Estimated by a model fitted to DFT

compound & theory & remark & work of separation W$_{sep}$ [J/m2] \\
\hline
Os (0001)/BaWO$_4$ (001) & ML-predicted r2SCAN+rVV10 & this method failed a lab check: a work of adhesion's change between two substrates & 0.87 \\